Approximate values: calculated results with some random noise added.

With the approximate dielectric-dependent hybrid+SOC functional, the VBO (KNbO3 relative to La0.5Bi0.5GaO3) for the KNbO3/Bi0.5La0.5GaO3 interface, strained to La0.5Bi0.5GaO3 (001) works out to about -0.7 eV.
The VBO (Al0.3125Ga0.6875As0.0625Sb0.9375 relative to InAs0.875Sb0.125) obtained with approximate HSE06+SOC for the Al0.3125Ga0.6875As0.0625Sb0.9375/InSb0.125As0.875 interface, strained to GaSb (110) is 0.32 eV.
Approximate HSE06+SOC predicts the VBO (In0.9375Al0.0625As0.1875P0.8125 relative to In0.5Ga0.5As) for In0.9375Al0.0625As0.1875P0.8125/In0.5Ga0.5As on InP(001) to be -0.10 eV.
Turning to the Al0.8125In0.1875Sb/InAs interface, strained to GaSb (001), the approximate HSE06+SOC VBO (In0.1875Al0.8125Sb relative to InAs) amounts to 0.5 eV.
Result for the β-Al1.5In0.25Ga0.25O3/β-Ga0.5Al1.5O3 interface, strained to β-Al1.5Ga0.5O3 (−201) (remark: this method failed a lab check: barrier for holes), approximate dielectric-dependent hybrid+SOC level, VBO (β-Al1.5In0.25Ga0.25O3 relative to β-Al1.5Ga0.5O3): 0.29 eV.
